Surrogate-model predictions

1. ZrRh<sub>3</sub> (100) [Pm-3m]/C (111) [Fd-3m] interface: surrogate r2SCAN+rVV10 (remark: this method failed a lab check: work of separation) work of separation 5.19 J/m²
2. P6/mmm ThNi2(10-11) on I41md NbAs(101): surrogate r2SCAN+rVV10 work of separation 2.95 J/m²
3. Pm-3m PrCd(111) on P63/m Ca5P3O12F(0001): surrogate r2SCAN+rVV10 (remark: this method failed a lab check: work of separation) work of separation 1.25 J/m²
4. CuAlS<sub>2</sub> (101) [I-42d]/CaO (100) [Fm-3m] interface: surrogate r2SCAN+rVV10 work of separation 0.79 J/m²